Machine-learning estimates, not calculations

When substitutional Sn on the C sublattice paired with an extra, interstitial O atom in diamond is calculated with ML-HSE06, the binding energy associated with Sn_C(0) + O_i(0) → Sn_C–O_i(0) is 0.55 eV.
We ran estimated HSE06 on an interstitial O atom immediately neighbouring Y at a site normally held by In in bixbyite In2O3 (space group Ia-3) (remark: shallow levels aren't counted) and found that its 0/-2 thermodynamic level (from VBM) is 2.44 eV.
We ran ML-estimated HSE06 on the nearest-neighbour pair of the Ni-on-Ga substitution and substitutional Cd on the Ga site in wurtzite GaN and found that its binding energy when E_F lies at mid-gap is -0.38 eV.
We ran estimated HSE06 on the nearest-neighbour pair of the C_i defect and one Cl atom in place of a host O atom in corundum (Al2O3) and found that its fixed-charge binding energy for Cl_O(+1) + C_i(-2) → Cl_O–C_i(-1) is 1.62 eV.
We ran ML-predicted HSE06 on Cu migration by the interstitial mechanism in HfZrO4 (space group Pc) (ordered ferroelectric, charge +2) and found that its migration barrier is 1.83 eV.
When H in interstitial configuration carrying total charge -1 in BAs (space group F-43m) (zinc-blende) is calculated with ML-predicted r2SCAN, the migration barrier is 1.13 eV.
When a nearest-neighbor pair of an extra, interstitial O atom and Hf replacing a Zn atom in wurtzite ZnO is calculated with ML-estimated HSE06, the binding energy evaluated at mid-gap is 0.35 eV.
When C at an interstitial site and the Ca_Hf substitutional defect side by side in monoclinic HfO2 is calculated with surrogate HSE06 (remark: shallow levels aren't counted), the transition level above valence band (-3/-4) is 4.26 eV.
We ran ML-predicted HSE06 on Ga on Si's site next to In on Si's site in SiGe, ordered as zinc blende (the real alloy is random) (remark: shallow levels aren't counted) and found that its ε(-1/-2) above the valence band maximum is 0.23 eV.
We ran ML-HSE06 on a complex of a Ti_Ge substitution and the Ge vacancy in alpha-quartz GeO2 (remark: shallow levels aren't counted) and found that its ε(+1/0) − E_V is 1.13 eV.
When the nearest-neighbour pair of a single O interstitial and C at a site normally held by Zr in monoclinic ZrO2 (space group P21/c) is calculated with ML-HSE06, the binding energy of the neutral pair is 0.8 eV.
We ran ML-predicted HSE06 on an extra, interstitial potassium atom beside substitutional indium on the aluminum sublattice in 2H-AlN (remark: shallow levels aren't counted) and found that its E_C − ε(+1/-1) is 0.47 eV.